Mg0.375Zn0.625O/Al0.3125Ga0.6875N on GaN(0001) was studied in ML-HSE06 with spin–orbit coupling (remark: this method failed a lab check), where its band offset CBM(Al$_{0.3125}$Ga$_{0.6875}$N) − CBM(Mg$_{0.375}$Zn$_{0.625}$O) equals 0.19 eV.
Within ML-HSE06 with spin–orbit coupling, an In$_{0.1875}$Al$_{0.75}$Ga$_{0.0625}$Sb/CdSe$_{0.8125}$Te$_{0.1875}$ heterostructure on GaSb(001) (remark: this method failed a lab check) is found to have a band offset CBM(CdSe$_{0.8125}$Te$_{0.1875}$) − CBM(In$_{0.1875}$Al$_{0.75}$Ga$_{0.0625}$Sb) of -1.16 eV.
Within ML-HSE06 with spin–orbit coupling, In0.8125Ga0.1875As0.9375P0.0625/Al0.1875Ga0.8125Sb on InAs(001) (remark: this method failed a lab check) is found to have a band offset CBM(Al$_{0.1875}$Ga$_{0.8125}$Sb) − CBM(In$_{0.8125}$Ga$_{0.1875}$As$_{0.9375}$P$_{0.0625}$) of 1.02 eV.
Within ML-HSE06 with spin–orbit coupling, a Hg$_{0.3125}$Mg$_{0.6875}$Se/In$_{0.9375}$Al$_{0.0625}$As heterostructure on InAs(001) (remark: this method failed a lab check) is found to have a band offset CBM(In$_{0.9375}$Al$_{0.0625}$As) − CBM(Hg$_{0.3125}$Mg$_{0.6875}$Se) of -0.46 eV.